Estimates for ideal, clean interfaces

compound  functional  remark  work of separation [J/m²]
NbC (100) on a BiCuS2 (001) substrate  ML-r²SCAN+rVV10  this method failed a lab check: work of separation  1.2
R-3m PtTe(0001) on F-43m BeS(111)A  ML-r²SCAN+rVV10  this method failed a lab check: work of separation  0.39
Pt3Sn (111) in contact with HfN (001)  ML-r²SCAN+rVV10  this method has passed no lab check, and failed one on pairs that react  3.41
ScAl3N4 (010) [wurtzite (11-20)] on a CdP2 (100) substrate  ML-r²SCAN+rVV10  -  1.06
MgSiAs2 (101) on a ScNiBi (100) substrate  ML-r²SCAN+rVV10  -  1.59
ThSe (100) on a CaO (100) substrate  ML-r²SCAN+rVV10  this method failed a lab check: work of separation  0.54
Pb (100) on a tetragonal HfO2 (100) substrate  ML-r²SCAN+rVV10  this method failed a lab check: work of separation  0.63
Pm-3m HfRu(110) on Pm-3m KTaO3(110)  ML-r²SCAN+rVV10  this method failed a lab check: work of separation  2.16
Ta (110) on a ThN (111) substrate  ML-r²SCAN+rVV10  -  3.38
Rb2Te (111) on a MgRh2O4 (111) substrate  ML-r²SCAN+rVV10  -  1.31
Pnma FeB(210) on Fddd TiGe2(111)  ML-r²SCAN+rVV10  -  2.24
Gd2BiO2 (001) on a CuGaS2 (110) substrate  ML-r²SCAN+rVV10  this method failed a lab check: work of separation  2.24
ScPt3 (100) on a Ta2GaC (0001) substrate  ML-r²SCAN+rVV10  -  6.1
P6/mmm YSi2(11-20) on P-62m CaAgP(10-10)  ML-r²SCAN+rVV10  this method failed a lab check: work of separation  1.95
Pt2Te3 (0001) on a SrCO3 (001) substrate  ML-r²SCAN+rVV10  this method failed a lab check: work of separation  0.27
BaS (100) on a ZrS2 (0001) substrate  ML-r²SCAN+rVV10  -  0.42
NbSi2 (10-10) on a Pt (110) substrate  ML-r²SCAN+rVV10  -  5.61
IrSi (011) on a Cr2AlC (0001) substrate  ML-r²SCAN+rVV10  -  4.28
R-3c Ti2O3(01-12) on Fm-3m InTe(111)  ML-r²SCAN+rVV10  -  0.91
Fm-3m Cu(111) on P-62m Pt2Ge(10-11)  ML-r²SCAN+rVV10  -  3.04
Ti2Se (110) on a TiSe2 (0001) substrate  ML-r²SCAN+rVV10  -  2.32
Mo (110) on a B6As (10-11) substrate  ML-r²SCAN+rVV10  this method failed a lab check: work of separation  4.22
SrTl (111) on a TiGa3 (101) substrate  ML-r²SCAN+rVV10  -  1.9
Ag3Sn (001) on a BaSiF6 (11-20) substrate  ML-r²SCAN+rVV10  this method failed a lab check: work of separation  0.3